Machine-learning estimates, not calculations

crystal & method & remark & result \\
\hline
NiAl(110) on W5Si3(101) (W5Si3 structure) & ML-predicted r2SCAN+rVV10 & this method has passed no lab check, and failed one on pairs that react & work of interfacial separation per unit area 3.45 J/m² \\
iron (111) [Im$\bar{3}$m] deposited on gallium phosphide (111)B [F$\bar{4}$3m] & ML-predicted r2SCAN+rVV10 & this method failed a lab check: work of separation & interface separation energy 3.59 J/m² \\
Ta$_4$AlC$_3$ (0001) [P6$_3$/mmc] deposited on actinium dihydride (110) [Fm$\bar{3}$m] & ML-predicted r2SCAN+rVV10 & - & interface separation energy 1.45 J/m² \\
Rh(111) on Bi2O3(−101) (bismite structure) & ML-predicted r2SCAN+rVV10 & this method failed a lab check: a work of adhesion's change between two substrates & work of interfacial separation per unit area 1.15 J/m² \\